Machine-learning estimates, not calculations

4H-SiC, interstitial chromium paired with a fluorine atom at an interstitial site / estimated HSE06 (remark: shallow levels aren't counted) / transition level for +3/+1 relative to the VBM: 0.17 eV
α-quartz SiO2 in P3221, Na at an interstitial site and one N atom in an interstitial position side by side / ML-estimated HSE06 (remark: shallow levels aren't counted) / +3/+2 thermodynamic level (from VBM): 0.24 eV
wurtzite GaN, Ba occupying one Ga site directly beside F at a site normally held by N / estimated HSE06 (remark: shallow levels aren't counted) / location of ε(+1/-1) above the valence band edge: 3.01 eV
silicon, B on Si's site next to Cl on Si's site / ML-estimated HSE06 (remark: shallow levels aren't counted) / ε(+1/0) − E_V: 0.9 eV